crystal & space group & case & theory & remark & result \\
\hline
orthorhombic FeIn4KNi & Cmcm, #63 & - & ML-r2SCAN meta-GGA & - & spin polarization ratio at the Fermi level -8 % \\
monoclinic Au2InTe3 & Cc, #9 & - & ML-r²SCAN+rVV10 & - & Debye temperature from the first moment of the phonon density of states 185 K \\
MgFeRu2 & Ama2 & - & ML-r2SCAN meta-GGA & - & energy of the lowest non-ferromagnetic order relative to the ferromagnetic state -48 meV per magnetic atom \\
monoclinic As4Pd5Sr2 & C2, #5 & - & ML-r2SCAN meta-GGA & - & electronic density of states at the Fermi level N(EF) 0.377 per eV per atom \\
Ag3TeSe3Br & R3m & - & ML-r²SCAN + SOC & - & valence-band linear Rashba/Dresselhaus spin-splitting coefficient 0.1274 eV Å \\
trigonal Al2F9Fe & P-3m1, #164 & - & ML-r²SCAN+U shifted to the HSE06 gap & - & refractive-index anisotropy at 589 nm 0.0049 \\
Li2TaNbO6 & R3 & Cl on O's site, in the growth that favours it most & ML-r²SCAN with HSE06 band edges & further charges may be stable & energy of formation for net charge 0 with the electron chemical potential at the VBM 2.43 eV \\
a-W55B39Y6 & - & - & ML-r2SCAN meta-GGA & a learned potential made the glass & ⟨CN⟩ 11.3 \\